Surrogate-model predictions

formula, space group, case, functional, migration barrier [eV]
bixbyite indium oxide, -, "Mo interstitial migration, 1+ charge state", ML-HSE06, 1.44
gallium phosphide (GaP), -, "Mo interstitial migration, 3+ charge state", ML-estimated r²SCAN, 1.84
zircon-type hafnium silicate, -, "Au interstitial migration, 2+ charge state", ML-predicted r²SCAN, 0.51
silicon (Si), -, "N–vacancy pair moving on the Si sublattice, 2- charge state", estimated HSE06, 2.22
rutile germanium dioxide, -, "N interstitial migration, 2+ charge state", ML-estimated r²SCAN, 1.08
zinc-blende boron arsenide, -, "La–vacancy pair moving on the B sublattice, 1+ charge state", ML-estimated r²SCAN, 4.28
4H-silicon carbide, -, "As–vacancy pair moving on the Si sublattice, neutral charge state", estimated r²SCAN, 4.69
tetragonal zirconia, -, "Nb interstitial migration, 5+ charge state", ML-r²SCAN, 2.66
rock-salt titanium carbide, -, F interstitial migration, ML-estimated r²SCAN, 3
zinc-blende ZnS, -, "Ru interstitial migration, 2+ charge state", surrogate HSE06, 1.3
germanium (Ge), -, "Te–vacancy pair moving on the Ge sublattice, neutral charge state", ML-predicted r²SCAN, 1.26
bixbyite scandium oxide, -, "Ag interstitial migration, 2+ charge state", ML-estimated r²SCAN, 1.51
gallium antimonide (GaSb), -, "Nb–vacancy pair moving on the Ga sublattice, 2+ charge state", ML-predicted r²SCAN, 1.9
garnet YAG, -, "C interstitial migration, neutral charge state", ML-r²SCAN, 1.47
ZnSe, F-43m, "Ru migration by the interstitial mechanism, zinc-blende, charge +4", ML-HSE06, 1.56
HfO2, P21/c, "Al migration by the interstitial mechanism, monoclinic, charge +1", ML-predicted r²SCAN, 2.5
zinc telluride (ZnTe), -, "Ta–vacancy pair moving on the Zn sublattice, neutral charge state", ML-predicted r²SCAN, 1.55
gallium arsenide (GaAs), -, "Cd interstitial migration, 2+ charge state", ML-predicted r²SCAN, 0.52
rhombohedral lithium tantalate, -, "Br interstitial migration, 1+ charge state", surrogate r²SCAN, 1.34
magnesium oxide (MgO), -, "Ag–vacancy pair moving on the Mg sublattice, 2- charge state", ML-predicted HSE06, 2.15
Ni, Fm-3m, "Te migration by the vacancy mechanism, fcc, on Ni's site, paired with a vacancy of Ni", ML-estimated r²SCAN, 1.37
orthorhombic disilicon dinitride oxide, -, "Ru interstitial migration, 1+ charge state", estimated HSE06, 0.62
CdTe, F-43m, "Zr migration by the interstitial mechanism, zinc-blende, charge +3", ML-predicted r²SCAN, 1.39
diamond-cubic carbon, -, "Ni–vacancy pair moving on the C sublattice, neutral charge state", ML-estimated r²SCAN, 7.24